None of the values below was calculated or measured; each is a machine-learned estimate of what the named method would yield. Some random noise has been added.

With the ML-HSE06 functional, the neutral complex binding energy for a pair of adjacent defects in Cu2O comprising one C atom in an interstitial position and interstitial N works out to 2.9 eV.
Evaluating the solute segregation energy (energy with the dopant at its preferred interface site less that with it in the semiconductor) for the Cu interstitial in the interfacial region of TiN/Si(111) (remark: an idealized interface) with ML-r2SCAN gives about -1.8 eV.
The short answer is that the ML-r2SCAN+rVV10 relaxed work of separation (cost per unit area of detaching the film, with the impurity on the more favourable face) for the NiAl(110)-on-WB(110) (α-MoB structure) interface carrying an amount of Cr equivalent to 0.28 ML (remark: this method has passed no lab check, and failed one on pairs that react) is 3.6 J/m².
In ML-r2SCAN+rVV10, the relaxed separation work associated with the Ag(111)/MoB(112) (α-MoB structure) boundary decorated with F at 0.38 monolayer coverage (remark: this method has passed no lab check, and failed one on pairs that react) is 1.2 J/m2.
If you need the relaxed work of separation for CoAl(110) bonded to Co-ended CoSi(111) (FeSi structure) with F at 1/3 monolayer coverage in between (remark: not checked against measurements), ML-r2SCAN gives 0.7 J/m².
For the segregation energy (minimum dopant energy over interface sites minus its energy within the semiconductor) for the Na interstitial placed at the ZrSi (FeB type)-on-Ge(110) interface (remark: an idealized interface), the ML-r2SCAN value is -1.3 eV.
According to ML-r2SCAN, the interfacial segregation energy for an interstitial Zn atom at the interface of Si(001) with an overlayer of BaSi (relaxed from COD 2311051) (remark: an idealized interface) equals about -2.21 eV.
This section concerns germanium containing an extra Mn atom between lattice sites attached to a vacant site bordered by two Zn in substitutional positions, whose attachment energy (one extra neutral interstitial joining a neutral cluster, positive if bound) in ML-HSE06 is about 2.35 eV.
Property: relaxed separation work (lower of the values for leaving the impurity on the film or on the substrate); system: the Ni(001)/SrO-ended SrTiO3(001) (cubic perovskite structure) stack with 10.5 Cl atoms per square nanometre between the layers (remark: this method failed a lab check: a work of adhesion's change between two substrates); ML-r2SCAN+rVV10 value: 0.8 J/m2.
Note on a single O interstitial at the interface that Si(001) forms with CuSe2 (remark: an idealized interface): interfacial segregation energy with ML-r2SCAN is 0.0 eV.
Within ML-HSE06, the pair dissociation energy (energy needed to split the neutral pair into isolated neutral defects) for P at a site normally held by Se in the first coordination shell of an interstitial Ti atom in WSe2 (P63/mmc) comes to 2.6 eV.
The ML-r2SCAN+rVV10 prediction for the film-substrate work of separation (including relaxation, with the impurity remaining on the surface where it is more stable) of Bi(0001) on Mo-ended cubic perovskite-type SrMoO3(001) with 5.5 atoms of Zr per square nanometre trapped beneath the film (remark: this method has passed no lab check, and failed one on pairs that react) is 2.56 J/m².
In ML-r2SCAN+rVV10, the relaxed work of separation (impurity left on the energetically preferred surface) associated with In(101) on B-ended VB2(0001) (aluminium diboride structure) with C at 8.6 atoms per nm² where the two meet (remark: this method has passed no lab check, and failed one on pairs that react) is 1.2 J/m².
